| formula | space group | method | result |
|---|---|---|---|
| BaIrZnGa2 | R-3m, no. 166 | ML-r2SCAN | formation energy -0.51 eV atom⁻¹ |
| Na3Ca4InCl12 | Im-3, no. 204 | ML-r²SCAN+rVV10 | estimated bandgap 4.65 eV |